| Formula | Method | Remark | n-type barrier height [eV] |
|---|---|---|---|
| monolayer BiOBr on Bi(01-12) | ML-r2SCAN+rVV10 with HSE06 band edges | this method failed a lab check | -0.3 |
| Sn(100)/1L-GaSe junction | ML-r2SCAN+rVV10 with HSE06 band edges | this method failed a lab check | 0.9 |
| monolayer ZrNCl on NbS2 | ML-r2SCAN+rVV10 with HSE06 band edges | this method failed a lab check | 1.7 |
| monolayer BiOCl on CuZn(110) | ML-r2SCAN+rVV10 with HSE06 band edges | this method failed a lab check | -0.1 |
| Pb(100)/1L-arsenene junction | ML-r2SCAN+rVV10 with HSE06 band edges | this method failed a lab check | 0.6 |
| monolayer ZrS2 on ZrSiTe | ML-r2SCAN+rVV10 with HSE06 band edges | this method failed a lab check | 0.3 |
| VN(100)/1L-PtSe$_2$ junction | ML-r2SCAN+rVV10 with HSE06 band edges | this method failed a lab check | 0.5 |
| RuO$_2$(110)/1L-BiOCl junction | ML-r2SCAN+rVV10 with HSE06 band edges | this method failed a lab check | 0.5 |
| Sc(0001)/1L-GaS junction | ML-r2SCAN+rVV10 with HSE06 band edges | this method failed a lab check | 1.6 |
| Pb(111)/1L-GaS junction | ML-r2SCAN+rVV10 with HSE06 band edges | this method failed a lab check | 0.5 |
| Zn(0001)/1L-WSSe (S side down) junction | ML-r2SCAN+rVV10 with HSE06 band edges | this method failed a lab check | 0.4 |
| Sb(0001)/1L-HfS$_2$ junction | ML-r2SCAN+rVV10 with HSE06 band edges | this method failed a lab check | 0.2 |
| Tl(0001)/1L-WS$_2$ junction | ML-r2SCAN+rVV10 with HSE06 band edges | this method failed a lab check | 0.3 |
| PdTe$_2$/1L-ZrS$_2$ junction | ML-r2SCAN+rVV10 with HSE06 band edges | this method failed a lab check | 0.3 |
| Pb(100)/1L-ZrS$_3$ junction | ML-r2SCAN+rVV10 with HSE06 band edges | this method failed a lab check | 0.1 |
| Mo(110)/1L-SnO junction | ML-r2SCAN+rVV10 with HSE06 band edges | this method failed a lab check | 1.8 |
| TiC(100)/1L-ZrSe$_2$ junction | ML-r2SCAN+rVV10 with HSE06 band edges | this method failed a lab check | 0.3 |
| Ag(100)/1L-Sb$_2$Te$_3$ junction | ML-r2SCAN+rVV10 with HSE06 band edges | this method failed a lab check | -0.3 |
| As(0001)/1L-SnS junction | ML-r2SCAN+rVV10 with HSE06 band edges | this method failed a lab check | 1.2 |
| monolayer SnSe2 on Ru(0001) | ML-r2SCAN+rVV10 with HSE06 band edges | this method failed a lab check | 0.3 |
| VTe$_2$/1L-ZrS$_2$ junction | ML-r2SCAN+rVV10 with HSE06 band edges | this method failed a lab check | 0.3 |
| Sn(100)/1L-SnSe junction | ML-r2SCAN+rVV10 with HSE06 band edges | this method failed a lab check | 0.7 |
| Cu(111)/1L-SnSe junction | ML-r2SCAN+rVV10 with HSE06 band edges | this method failed a lab check | 0.7 |
| Pd(100)/1L-PtTe$_2$ junction | ML-r2SCAN+rVV10 with HSE06 band edges | this method failed a lab check | 1.0 |